Crystal & Space group & System & Method & Remark & Ionization potential [eV] \\
\hline
RhGeS & P2$_{1}$/c & (001)-oriented surface, from the bulk band edges & ML-HSE & - & 5.32 \\
MnCrSe2 & C2/m & (13-1) surface, from the bulk band edges & ML-r²SCAN & - & 4.79 \\
ZnSe & Pnma & (201)-oriented surface, from the bulk band edges & ML-r2SCAN+rVV10 & - & 5.88 \\
Hg3PuTe2F6 & C2/m & (001) surface, from the bulk band edges & ML-r²SCAN & - & 6.12 \\
CoLi$_{5}$O$_{4}$ & P2/c & (10-1)-oriented surface, from the bulk band edges & ML-r²SCAN & - & 4.10 \\
ordered Hf$_{0.5}$Ti$_{0.5}$O$_{2}$ & Pnma & (101)-oriented surface, from the bulk band edges & ML-r²SCAN & - & 7.25 \\
KLiGdNbO5 & P4/nmm & (100) surface, from the bulk band edges & ML-r²SCAN & - & 4.30 \\
SnMg$_{3}$O & Pm-3m & (100)-oriented surface, from the bulk band edges & ML-HSE & - & 3.42 \\
InCs$_{3}$Sb$_{2}$ & C2/m & (101)-oriented surface, from the bulk band edges & ML-r2SCAN+rVV10 & - & 2.61 \\
CrRbO$_{3}$Br & P2$_{1}$/c & (10-1)-oriented surface, from the bulk band edges & ML-HSE & - & 8.24 \\
SnCoNa$_{2}$O$_{4}$ & Pc & (010)-oriented surface, from the bulk band edges & ML-HSE & - & 5.40 \\
ordered BeGeAs$_{0.5}$P$_{1.5}$ & C2 & (001)-oriented surface, from the bulk band edges & ML-HSE & - & 5.09 \\
AgSmTe2 & R-3m & (10-11) surface, from the bulk band edges & ML-HSE & 4f levels left out & 5.32 \\
Li$_{2}$Ba$_{3}$Se$_{4}$ & Pm-3m & (111)-oriented surface, from the bulk band edges & ML-HSE & - & 4.64 \\
Al$_{2}$Tb$_{2}$BAs$_{2}$N$_{3}$ & P1 & (001)-oriented surface, from the bulk band edges & ML-HSE & 4f levels left out & 4.78 \\
ordered Sr$_{4}$Sb$_{2}$Se$_{0.5}$S$_{0.5}$ & I-4 & (100)-oriented surface, from the bulk band edges & ML-HSE & - & 3.81 \\